# Surrogate-model predictions for possibly hypothetical materials

Calculations on orthorhombic LaRh(001) on cubic BaSnO3(110) with ML-r2SCAN+rVV10 with HSE06 band edges (remark: this method failed a lab check) yield an n-type Schottky barrier of -0.68 eV.

With ML-r2SCAN+rVV10, we obtain for bilayer GaSb2S4Cl (remark: this method failed a lab check) a W_sep of 0.370 J/m².

Calculations on tetragonal Sc2VZn9 (P4/mmm, No. 123) with ML-r2SCAN meta-GGA yield a Drude plasma energy ħΩ_p of 3.43 eV.

With ML-r2SCAN meta-GGA, we obtain for a stack with a mixed oxide of beryllium (50%) and magnesium (50%) between amorphous SiO2 and amorphous HfO2 at a coverage of 10.9×10¹⁴ cations/cm² (remark: a learned potential made the glass; this method failed a lab check; the HfO2 is largely crystalline) a Vth change of -0.148 V.